Estimates from a network trained on simulations for known or invented materials (not simulated directly)

1. MgBeSe2 (space group P3m1): ML-r2SCAN+rVV10 estimated smallest direct band-gap energy Eg,dir 3.20 eV
2. ZrO(SeO3) (space group P212121): ML-r2SCAN+rVV10 estimated smallest direct band-gap energy Eg,dir 4.22 eV
3. hexagonal lithium chromium molybdenum nitride Li3CrMoN5 (space group P-6m2, #187): ML-r²SCAN estimated smallest direct band-gap energy Eg,dir 0.95 eV
4. Sr2Mn2O4Se (space group Pnma): ML-HSE estimated smallest direct band-gap energy Eg,dir 3.20 eV
5. orthorhombic lithium tin selenide Li4SnSe4 (space group Pnma, #62): ML-r²SCAN estimated smallest direct band-gap energy Eg,dir 2.19 eV
6. Zn2GaO2N (space group Cc): ML-r²SCAN estimated smallest direct band-gap energy Eg,dir 1.39 eV
7. trigonal KNiS2O8 (space group P-3, #147): ML-HSE estimated smallest direct band-gap energy Eg,dir 1.12 eV
8. orthorhombic Pb3O2H2Cl4 (space group Pnnm, #58): ML-HSE estimated smallest direct band-gap energy Eg,dir 4.34 eV